Properties predicted by machine learning for materials that may not exist (not calculations)

Compound	Symmetry	Case	Method	Remark	Result
non-crystalline Nb0.44Ta0.21Te0.21Si0.14O2.325	-	-	ML-r2SCAN with HSE06's shift	a learned potential made the glass; this method failed a lab check	predicted E_Tauc 4.1 eV
Ca10MnMo2As2S11	P21	-	ML-DD-RSH-CAM with spin-orbit coupling	-	predicted energy band gap 1.5 eV
Sr2SiSeS3	Ama2	-	ML-hybrid DFT (HSE06)	-	electronic dielectric constant 4.5
Ni9Co2Al3Sc3	I4/mmm	-	ML-DFT (r2SCAN)	-	ρ(300 K) 25 μΩ-cm
Bi2Au2Pr3K	Pm	-	ML-r2SCAN+rVV10	4f levels left out	predicted energy band gap 0.0 eV
sodalite-type Mg4P6N12S	-	point defect O_N, in the growth regime where the defect forms most readily	ML-r2SCAN with HSE06 band edges	further charges may be stable	defect formation energy with E_F halfway between the VBM and CBM 1.5 eV
non-crystalline As13Se20Te67	-	-	ML-r2SCAN with HSE06's shift	a learned potential made the glass; this method failed a lab check	predicted E_Tauc 0.6 eV
Sr2PtO4	Pbca	-	ML-DFT (r2SCAN)	-	bulk modulus B 118 GPa
ordered AlSb0.5As0.5	I-42d	point defect O_Sb	ML-r2SCAN+rVV10 with HSE06 band edges	further charges may be stable	trap level E_t − E_v (0/−) 0.8 eV
Rb2KZrSeClF4	P4mm	-	ML-DFT (r2SCAN)	-	bulk modulus B 22 GPa
TiAg2O3	C2/c	-	ML-TASK	-	predicted energy band gap 2.1 eV
FeNb4S4	I-42m	-	ML-DFT (r2SCAN)	-	ΔH_f -0.9 eV atom⁻¹